Rough figures, taken from calculations and perturbed at random

monoclinic ZrO2 (P21/c), F on O's site next to Ga on Zr's site by approximate HSE06 -> transition level above valence band (0/-2) 4.52 eV
β-Si$_3$N$_4$ (P6$_3$/m), C–O complex (C$_{\mathrm{N}}$–O$_{\mathrm{i}}$) by approximate HSE06 -> binding energy (positive if they attract) (C_N(+1) + O_i(+1) → C_N–O_i(+2)) 2.9 eV
4H-SiC, P–Ti complex (PSi–TiSi) by approximate HSE06 -> binding energy (positive if they attract) (P_Si(+1) + Ti_Si(0) → P_Si–Ti_Si(+1)) -0.38 eV
wurtzite AlN, Ge–vacancy complex (GeAl–VN) by approximate HSE06 -> transition level above valence band (+2/+1) 2.76 eV